These calculated values have been blurred a little, so none is exact

* cassiterite (SnO$_{2}$), Nb–vacancy defect pair ($\mathrm{Nb_{Sn}}$–$\mathrm{Vac_{Sn}}$): approximate HSE06 hybrid DFT (remark: Nb_Sn–v_Sn(+1) can rearrange into a lower defect; the host may rearrange around Nb_Sn–v_Sn(+1); the host may rearrange around Nb_Sn–v_Sn(0); Nb_Sn–v_Sn can rearrange into a lower defect) transition level ε(0/+) measured down from the CBM 1.46 eV
* hexagonal La2O3 in P-3m1, Ge on La's site next to interstitial O: approximate HSE06 hybrid DFT transition level ε(-/+) measured down from the CBM 3.3 eV
* α-Al$_{2}$O$_{3}$ in R$\bar{3}$c, C–Ge defect pair ($\mathrm{C_{O}}$–$\mathrm{Ge_{Al}}$): approximate HSE06 hybrid DFT transition level ε(-/0) measured down from the CBM 3.92 eV
* monoclinic ZrO$_{2}$, Al–Sr defect pair ($\mathrm{Al_{Zr}}$–$\mathrm{Sr_{Zr}}$): approximate HSE06 hybrid DFT (remark: the host may rearrange around Al_Zr–Sr_Zr(0); the host may rearrange around Al_Zr–Sr_Zr(-1)) transition level ε(-/0) measured down from the CBM 4.53 eV
* cubic diamond (C), Al–C defect pair ($\mathrm{Al_{C}}$–$\mathrm{C_{i}}$): approximate HSE06 hybrid DFT transition level ε(-/0) measured down from the CBM 2.64 eV
* HfO2 in Pca21, F on O's site next to Y on Hf's site: approximate HSE06 hybrid DFT transition level ε(2-/0) measured down from the CBM 0.2 eV
* 2H-WS2 in P63/mmc, C on S's site next to N on S's site: approximate HSE06 hybrid DFT (remark: C_S–N_S(-2) has its parts in two layers) transition level ε(2-/-) measured down from the CBM 0.4 eV
* ordered Hf$_{0.5}$Zr$_{0.5}$O$_{2}$ in Pc, La–N defect pair ($\mathrm{La_{Zr}}$–$\mathrm{N_{O}}$), ordered alloy phase: approximate HSE06 hybrid DFT transition level ε(0/+) measured down from the CBM 3.69 eV
* GaN, C–Li defect pair ($\mathrm{C_{N}}$–$\mathrm{Li_{i}}$): approximate HSE06 hybrid DFT transition level ε(0/+) measured down from the CBM 2.92 eV
* InP, Be–vacancy defect pair ($\mathrm{Be_{In}}$–$\mathrm{Vac_{In}}$): approximate HSE06 hybrid DFT (remark: Be_In–v_In(0) can rearrange into a lower defect; the host may rearrange around Be_In–v_In(0); Be_In–v_In can rearrange into a lower defect) transition level ε(3-/0) measured down from the CBM -0.23 eV
* 4H-SiC in P6$_{3}$mc, B–Mg defect pair ($\mathrm{B_{C}}$–$\mathrm{Mg_{Si}}$): approximate HSE06 hybrid DFT (remark: B_C–Mg_Si(+3) can rearrange into a lower defect; B_C–Mg_Si can rearrange into a lower defect) transition level ε(-/3+) measured down from the CBM 2.53 eV
* wurtzite ZnO in P63mc, Cu on Zn's site next to S on O's site: approximate HSE06 hybrid DFT (remark: Cu_Zn–S_O can rearrange into a lower defect; at or just beyond a band edge in HSE06) transition level ε(-/0) measured down from the CBM -0.12 eV
* wurtzite AlN in P63mc, C on N's site: approximate HSE06 hybrid DFT transition level ε(0/+) measured down from the CBM 5.32 eV